Surrogate-model predictions

{"compound": "wurtzite GaN", "system": "Ti_Ga-Cl_i complex", "method": "ML-estimated HSE06", "binding energy for all-neutral constituents [eV]": 1.42}
{"compound": "beta-Ga2O3", "space_group": "C2/m", "system": "In_Ga substitution paired with phosphorus substituting for gallium", "method": "ML-estimated HSE06", "binding energy in the neutral charge state [eV]": 0.14}
{"compound": "zinc-blende GaAs", "system": "substitutional P on the Ga site directly beside a single Ag atom replacing Ga", "method": "ML-predicted HSE06", "binding energy (positive if they attract) (Fermi level at the conduction band's bottom) [eV]": 0.31}
{"compound": "HfZrO4", "space_group": "Pc", "system": "Mg_Hf-Si_Zr complex, an ordered alloy", "method": "ML-HSE06", "charge-neutral pair binding energy [eV]": 1.3}